Properties predicted by machine learning for possibly hypothetical materials

When Sc₄AuTe₂Mg (P2/m, No. 10) is calculated with ML-r2SCAN+rVV10, the plasma frequency is 2.70 eV.

When AuTc on amorphous Al2O3 is calculated with ML-DFT (r2SCAN) (remark: a learned potential made the glass; this method failed a lab check), the effective work function is 4.70 eV.

We ran ML-r2SCAN with HSE06 band edges on a Lu-on-Sr antisite in Lu₄Sr₃O₉ (R3̄m, No. 166) (defect formation energy minimized over growth conditions) (remark: further charges may be stable) and found that its formation energy with Fermi level in mid gap is -0.52 eV.

When the (0001) surface of CdZnS2 (R32) is calculated with ML-r2SCAN+rVV10, the surface energy is 0.40 J/m².

When Ga₃AlPd₄La₂ (P4̄m2, No. 115) is calculated with ML-DFT (r2SCAN), the bulk modulus is 106 GPa.

We ran ML-DFT (r2SCAN) on Mg3Zn8Fe3Rh4 (I4mm) and found that its plasma frequency is 3.66 eV.

When cubic SrF₂(110)/cubic CdTe(110), coincidence cell 2 is calculated with ML-r2SCAN+rVV10 (remark: this method failed a lab check), the work of separation is 0.31 J/m².

When tetragonal AlGaAs₂(100) [zincblende (110)] on top of cubic CdF₂(111) is calculated with ML-r2SCAN+rVV10 with HSE06 band edges, the valence offset (film less substrate) is 4.79 eV.

We ran ML-DFT (r2SCAN) on AlZrHf₂N (Cmcm, No. 63) and found that its shear modulus is 104 GPa.

When Ti₆SiN₄ (C2/m, No. 12) is calculated with ML-DFT-PBEsol, the formation energy is -1.57 eV per atom.

When a neutral Rb vacancy defect in HgRb₂B₉Se₉ (P1̄, No. 2) (Rb-rich chemical potentials) is calculated with ML-r2SCAN+rVV10, the formation energy is 3.74 eV.

We ran ML-DFT (r2SCAN) on PtRh₅Hf₂ (Pbam, No. 55) and found that its plasma frequency is 5.05 eV.

When a NbO contact to ZnO(0001) is calculated with ML-r2SCAN with HSE06 band edges (remark: this method failed a lab check), the electron barrier is -0.54 eV.

When interstitial N in KNa(OH)2 (P21/m) (in the growth that favours it most) is calculated with ML-r2SCAN with HSE06 band edges (remark: further charges may be stable), the formation energy with Fermi level in mid gap is 3.98 eV.

We ran ML-DFT (r2SCAN) on Ga2Pt2Si (C2/c) and found that its bulk modulus is 143 GPa.

We ran ML-DFT (r2SCAN) on La2CoAu (Amm2) and found that its formation energy is -0.37 eV per atom.

When the LaAl₀.₇₅Sc₀.₂₅O₃–NaTaO₃ heterointerface, strained to Ba₀.₅Pb₀.₅TiO₃ (001) is calculated with an ML model of a dielectric-dependent hybrid + SOC (remark: this method failed a lab check), the electron barrier from the first layer into the second is -1.93 eV.

We ran ML-r2SCAN+rVV10 on a (011̄2) slab of Pd₃CuHfSc₃Sb₄ (R3m, No. 160) and found that its surface energy is 1.53 J/m².

When CdHfSc₄ (P4/mmm, No. 123) is calculated with ML-DFT (r2SCAN), the bulk modulus is 65 GPa.

When the InAlP (In content 93.75%)–In₀.₉₃₇₅Ga₀.₀₆₂₅As₀.₃₁₂₅P₀.₆₈₇₅ heterointerface, strained to In₀.₆₂₅Al₀.₃₇₅As (001) is calculated with ML-HSE06 + SOC (remark: this method failed a lab check), the electron barrier from the first layer into the second is -0.23 eV.

When a single strontium impurity atom in Mn (manganese) (I4̄3m, No. 217) is calculated with ML-DFT (r2SCAN), the heat of solution from its element is 2.50 eV.

We ran ML-r2SCAN+rVV10 on Zn3(AsO4)2 (P21/c) and found that its bulk modulus is 80 GPa.

We ran ML-hybrid DFT (HSE06) on Ti₂ZnCdPr₂O₉ (P2₁/c, No. 14) and found that its static dielectric constant is 44.3.

When AgCuGaZrTeO₈ (P222₁, No. 17) is calculated with ML-hybrid DFT (HSE06), the electronic permittivity is 4.25.